ML estimates (not calculations).

Within ML-r2SCAN+rVV10, monolayer GaSe on Pd(100) is found to have an unrelaxed W_sep of 1.25 J/m². Within ML-r²SCAN, a-AlSiScON (22.3 at.% Al, 14.1 at.% Si, 2.7 at.% Sc, 51.1 at.% O and 9.7 at.% N) (remark: a learned potential made the glass) is found to have an estimated Eg (with band tails) of 3.50 eV. amorphous zinc germanium gallium oxide (Zn0.53Ge0.28Ga0.19O1.375) was studied in ML-r²SCAN (remark: a learned potential made the glass), where its zero-frequency dielectric constant equals 11.1. Within ML-HSE, the (2 1 0) surface of KFeV2O7 [P2/c] (from the bulk band edges) is found to have a valence band maximum below the vacuum level of 8.60 eV. Within ML-HSE06 + spin-orbit coupling, Hg0.3125Cd0.6875S/In0.625Ga0.375As0.5P0.5 on InP(110) (remark: this method failed a lab check) is found to have a valence-band offset (Hg0.3125Cd0.6875S minus In0.625Ga0.375As0.5P0.5) of -0.89 eV. Within ML-RPBE, the (100) surface of CaZr3BC3 [Pm-3m] is found to have an adsorption energy of OH calculated with the RPBE functional of -1.70 eV. β-Ga2O3/β-Al1.5Ga0.5O3 on β-Ga2O3(010) was studied in an ML model of a dielectric-dependent hybrid + spin-orbit coupling (remark: this method failed a lab check), where its conduction-band offset (β-Al1.5Ga0.5O3 minus β-Ga2O3) equals 1.46 eV. the graphite–GeSe monolayer interface was studied in ML-r2SCAN+rVV10, where its unrelaxed W_sep equals 0.37 J/m².